Estimates for ideal, clean interfaces

According to surrogate r2SCAN+rVV10, Pm-3m RuAl(110) on P213 CoSi(111) has a work of separation of 4.2 J m-2.
At the surrogate r2SCAN+rVV10 level, a film of TlAgTe (001) [Pnma] on SrCaGe (100) [Pnma] shows a work of separation of 1.3 J m-2.
At the surrogate r2SCAN+rVV10 level, a film of B (10-11) [R-3m] on MgTe (10-10) [P6₃mc] shows a work of separation of 1.4 J m-2.
According to surrogate r2SCAN+rVV10, Fm-3m NiSi2(110) on R-3c LaAlO3(11-20) (remark: this method failed a lab check: work of separation) has a work of separation of 1.5 J m-2.
At the surrogate r2SCAN+rVV10 level, a Tl (0001) coating on TaN-terminated TaN (0001) (ε-TaN type) (remark: this method has passed no lab check, and failed one on pairs that react) shows a work of separation of 1.2 J m-2.
According to surrogate r2SCAN+rVV10, a film of Nb₂AlC (0001) [P6₃/mmc] on W₂C (010) [Pbcn] has a work of separation of 5.5 J m-2.
At the surrogate r2SCAN+rVV10 level, a film of PdCu₃ (100) [Pm-3m] on Cu (111) [Fm-3m] shows a work of separation of 3.4 J m-2.
At the surrogate r2SCAN+rVV10 level, Fm-3m ThP(100) on P63/m Si3N4(10-10) (remark: this method failed a lab check: work of separation) shows a work of separation of 2 J m-2.
At the surrogate r2SCAN+rVV10 level, a film of YSi₂ (10-11) [P6/mmm] on Bi₃Se₄ (0001) [R-3m] shows a work of separation of 0.8 J m-2.
At the surrogate r2SCAN+rVV10 level, a film of VNi₃ (001) [I4/mmm] on SrO (100) [Fm-3m] (remark: this method failed a lab check: work of separation) shows a work of separation of 2.2 J m-2.
At the surrogate r2SCAN+rVV10 level, a film of Ho (0001) [P6₃/mmc] on Nb₃Te (111) [Pm-3n] shows a work of separation of 3.2 J m-2.
According to surrogate r2SCAN+rVV10, Pm-3m LaPd3(111) on Fm-3m ErSb(100) has a work of separation of 1.8 J m-2.
According to surrogate r2SCAN+rVV10, a Ca (111) coating on Mo-terminated A15-structured Mo₃Si (110) (remark: this method has passed no lab check, and failed one on pairs that react) has a work of separation of 2.3 J m-2.
At the surrogate r2SCAN+rVV10 level, R-3c Al2O3(0001) on P212121 ZnO2H2(010) shows a work of separation of 1.9 J m-2.
According to surrogate r2SCAN+rVV10, a film of TbN (100) [Fm-3m] on CaGe₂O₅ (010) [P-1] has a work of separation of 1.1 J m-2.
At the surrogate r2SCAN+rVV10 level, P21/m ZrSe3(001) on Pnma GdAlO3(100) shows a work of separation of 0.7 J m-2.
According to surrogate r2SCAN+rVV10, a film of HoRh (110) [Pm-3m] on Cu₁₅Si₄ (110) [I-43d] has a work of separation of 3.1 J m-2.
According to surrogate r2SCAN+rVV10, a film of Cu₃Sn (100) [Pmmn] on SbI₃ (10-11) [R-3] (remark: this method failed a lab check: work of separation) has a work of separation of 0.7 J m-2.
At the surrogate r2SCAN+rVV10 level, a film of Nb₃Sn (110) [Pm-3n] on Hf₅Si₃ (10-10) [P6₃/mcm] shows a work of separation of 5.3 J m-2.
At the surrogate r2SCAN+rVV10 level, a film of Ca (100) [Fm-3m] on Si (111) [Fd-3m] (remark: this method failed a lab check: work of separation) shows a work of separation of 2.6 J m-2.
At the surrogate r2SCAN+rVV10 level, a film of Cs₂P₃ (111) [Fmmm] on Na₂Te (111) [Fm-3m] shows a work of separation of 0.3 J m-2.
At the surrogate r2SCAN+rVV10 level, a film of BaAg₅ (10-10) [P6/mmm] on NaH (100) [Fm-3m] (remark: this method failed a lab check: work of separation) shows a work of separation of 0.6 J m-2.
According to surrogate r2SCAN+rVV10, Fm-3m Ir2P(110) on Fm-3m NdSe(100) has a work of separation of 2.4 J m-2.
According to surrogate r2SCAN+rVV10, a film of Ir₃Si (101) [I4/mcm] on MgCl₂ (0001) [P-3m1] (remark: this method failed a lab check: work of separation) has a work of separation of 0.3 J m-2.
According to surrogate r2SCAN+rVV10, a film of TaSe₃ (10-2) [P2₁/m] on LaPb₃ (110) [Pm-3m] has a work of separation of 1.3 J m-2.
According to surrogate r2SCAN+rVV10, Fm-3m ZrN(100) on Pm-3n Nb3Pt(100) has a work of separation of 3.1 J m-2.
According to surrogate r2SCAN+rVV10, a film of ErMg (100) [Pm-3m] on Ru (10-11) [P6₃/mmc] has a work of separation of 4 J m-2.
At the surrogate r2SCAN+rVV10 level, a film of BaSrTi₂O₆ (100) [I4mm] [perovskite (110)] on Na₂PtO₂ (001) [Immm] shows a work of separation of 1 J m-2.
According to surrogate r2SCAN+rVV10, a film of NbAs (103) [I4₁md] on YB₁₂ (110) [Fm-3m] has a work of separation of 2.3 J m-2.
According to surrogate r2SCAN+rVV10, Fm-3m NbC(100) on P42/mnm CrO2(100) has a work of separation of 1.7 J m-2.
At the surrogate r2SCAN+rVV10 level, a film of YbIn (100) [Pm-3m] on Ta₂B (101) [I4/mcm] shows a work of separation of 3.3 J m-2.
At the surrogate r2SCAN+rVV10 level, a film of HfB₁₂ (110) [Fm-3m] on W (110) [Pm-3n] shows a work of separation of 6.8 J m-2.